These calculated values have been blurred a little, so none is exact.

The entry for a Σ3(111) grain boundary in Mo with S at interstitial sites 1 and 3 records the approximate r2SCAN (VASP, on a learned potential's structure, cutoff ev: 450, mesh ang: 32, semicore: True) segregation energy per defect as about -1.8 eV.
Entry for the Mo Σ13(510) GB with co-segregated interstitial S (site 1) and interstitial O (site 2): approximate r2SCAN segregation energy per defect = -2.9 eV.
Within the approximate r2SCAN (Ansatz, on a learned potential's structure, coarse mesh) approximation, the segregation energy per defect for a Σ27(552) grain boundary in Mo with S at interstitial site 1 takes the value -2.6 eV.
The entry for a Σ3 twist (110) grain boundary in Mo with O in hole 1 records the approximate r2SCAN (Ansatz, on a learned potential's structure, mesh ang: 32) segregation energy per defect as -1.38 eV.
Question: For a Σ3(112) grain boundary in W with N at interstitial site 1, what is the segregation energy per defect in approximate r2SCAN (Ansatz, on a learned potential's structure, mesh ang: 32)? Answer: about -1.92 eV.
Based on approximate r2SCAN (Ansatz, on a learned potential's structure, mesh ang: 32), the segregation energy per defect for a Σ13(320) grain boundary in Mo (second structure) with C atoms at interstitial sites 1 and 2 is estimated at -2.3 eV.
For a Σ13(134) grain boundary in Ir with C in hole 3 and F for its roomy atom and N for its tight atom, approximate r2SCAN gives the segregation energy per defect as about -1.08 eV.
The table lists the approximate r2SCAN segregation energy per defect for a Σ19(331) grain boundary in Cu with B in hole 1 and H in hole 2 as about -0.4 eV.
The approximate r2SCAN (VASP, on a learned potential's structure, coarse mesh) prediction for the segregation energy per defect of a (202̄3) boundary between ruthenium grains with interstitial oxygen impurities in cavities 1 and 3 is about -1.0 eV.
Density functional theory with approximate r2SCAN (Ansatz, on a learned potential's structure, mesh ang: 45) puts the segregation energy per defect for a Σ27(115) grain boundary in Ir (structure 2) with H substituted at the tight site at -0.38 eV.
Using approximate r2SCAN (Ansatz, on a learned potential's structure, mesh ang: 48), we find that the segregation energy per defect for a (112̄4) Ru GB with C solute in interstitial void 2 is about -1.20 eV.
As for a Σ3(111) grain boundary in Rh with H at interstitial site 1, the segregation energy per defect with approximate r2SCAN comes out at -0.7 eV.
With approximate r2SCAN (Ansatz, on a learned potential's structure, coarse mesh), the segregation energy per defect for a (213̄0) Ru GB with O solute in interstitial void 1 is about -1.95 eV.
With exchange and correlation described by approximate r2SCAN (VASP, on a learned potential's structure, cutoff ev: 450, mesh ang: 32), the segregation energy per defect for a Σ5(210) grain boundary in Ir with S for its roomy atom is about -2.93 eV.
